Q: What does ML-r2SCAN+rVV10 give for ZnSnF6(01-12) [R-3]/PrAlO3(0001) [R-3c]?
A: The interface dipole is 1.39 eV.